# A fitted model's guesses

In0.75Al0.25As0.9375P0.0625/In0.4375Al0.5625As on GaSb(001) was studied in ML-HSE06 + spin-orbit coupling (remark: this method failed a lab check), where its band offset VBM(In<sub>0.75</sub>Al<sub>0.25</sub>As<sub>0.9375</sub>P<sub>0.0625</sub>) − VBM(In<sub>0.4375</sub>Al<sub>0.5625</sub>As) equals 0.04 eV.